{"formula": "FeEr3Hg2", "sg": "Cmmm", "case": "Hg and Fe on each other's sites, charge: 0", "xc": "ML-r2SCAN", "energy to exchange two nearby atoms [eV]": 0.0}
{"formula": "Al2O3–Ta2O5–SiO2 glass (65.7 mol% Al2O3, 30.4 mol% Ta2O5, 3.9 mol% SiO2)", "xc": "ML-r2SCAN+rVV10", "remark": "a learned potential made the glass", "formation energy [eV/atom]": -3.1}
{"formula": "TlAgZn14S16", "sg": "Cm", "xc": "ML-r2SCAN", "bulk modulus [GPa]": 74}
{"formula": "AlAu deposited on a-Al2O3", "xc": "ML-r2SCAN", "remark": "a learned potential made the glass; this method failed a lab check", "effective work function [eV]": 4.0}
{"formula": "CaGaO(BO3)", "sg": "Ccc2", "case": "N_O, under the most favorable growth conditions for the defect", "xc": "ML-r2SCAN with HSE06 band edges", "remark": "further charges may be stable", "formation energy with Fermi level in mid gap [eV]": 2.7}
{"formula": "monolayer ZrS3 on TiTe2", "xc": "ML-r2SCAN+rVV10", "unrelaxed work of separation [J/m²]": 0.3}
{"formula": "Fm-3m NbN (100)/Fm-3m Sn (111) stack", "xc": "ML-r2SCAN+rVV10", "remark": "this method failed a lab check", "work of separation [J/m²]": 1.3}
{"formula": "C60H19Si21 glass (ρ = 3.318 g/cm³)", "xc": "ML-r2SCAN+rVV10", "remark": "a learned potential made the glass", "formation energy [eV/atom]": 0.4}
{"formula": "KHRu", "sg": "Pbca", "xc": "an ML model of a calculation of effective masses (r2SCAN on HSE06+D3's structure, without spin-orbit coupling)", "mean hole mass [mₑ]": 3.0}
{"formula": "Ag2TeO2", "sg": "P-3m1", "xc": "ML-HSE06", "estimated band gap [eV]": 0.0}
{"formula": "Bi4CuO7", "sg": "C2/m", "xc": "ML-r2SCAN", "hole mass [m_e]": 3.0}
{"formula": "P4/nmm AcOCl (001) on top of I4/mmm CaO2 (001)", "xc": "ML-r2SCAN+rVV10 with HSE06 band edges", "valence offset (film less substrate) [eV]": -1.0}
{"formula": "C6H6LiSO4", "sg": "P2_1/c", "xc": "ML-r2SCAN+rVV10", "hole mass [m_e]": 8}
{"formula": "Se44Ge43As13 glass", "xc": "ML-r2SCAN+rVV10", "remark": "a learned potential made the glass", "density [g/cm³]": 4.7}
{"formula": "W6GaC3", "sg": "P2_1/m", "xc": "ML-r2SCAN", "formation energy [eV/atom]": 0.0}
{"formula": "I4_1md TaAs (001) on top of Pnma Mg2SiO4 (010)", "xc": "ML-r2SCAN+rVV10 with HSE06 band edges", "remark": "this method failed a lab check", "electron barrier [eV]": 1.9}